Values estimated by a neural network for possibly hypothetical materials

[ML-r2SCAN meta-GGA] TcMg2Sr3O6 [No. 12]: CBM effective mass = 5.6 mₑ
[ML-r2SCAN+rVV10] Sr2Np3Al4Tl3Cl34 [P1]: CBM effective mass = 31 mₑ
[ML-r2SCAN meta-GGA] Ba2Ce4C3N10 [Cmc21]: CBM effective mass = 4.9 mₑ
[ML-r2SCAN meta-GGA] Ca3GeS4 [No. 47]: CBM effective mass = 0.28 mₑ
[ML-r2SCAN+rVV10] CuCs2P2 [No. 63]: CBM effective mass = 0.85 mₑ
[ML-r2SCAN meta-GGA] BiLaO3 [No. 62]: CBM effective mass = 1.23 mₑ
[ML-r2SCAN+rVV10] C12H8CoN4S2 [No. 15]: CBM effective mass = 11.4 mₑ
[ML-r2SCAN+rVV10] Si8H7Cl2P3O [No. 2]: CBM effective mass = 1.50 mₑ